At the ML-r²SCAN+rVV10 with HSE06 band edges level, CaTiO3(100) with a MgGeN2(010) overlayer, lattice match 2 shows a valence offset (film less substrate) of 1.61 eV.
According to ML-r²SCAN+rVV10 with HSE06 band edges, I-42d AgAlS2(101) on Pmmm KAuO2(010) has a valence offset (film less substrate) of -1.81 eV.